# Machine-learning estimates (not calculations)

| Compound | Symmetry | Method | A^U |
|---|---|---|---|
| tetragonal As3 Hf1 Zn4 | P4/mmm | ML-r2SCAN | 1.4 |